Surrogate-model predictions

C2/m NbTe2(20-1) on P63/mmc ZrNi3(10-10)
functional: estimated r2SCAN+rVV10
interfacial work of separation: 1.9 J m⁻²